Machine-learning estimates, not calculations

[surrogate r2SCAN+rVV10] Pd(111)/CdF2(111) junction (remark: this method failed a lab check: work of separation): work of separation = 0.81 J/m²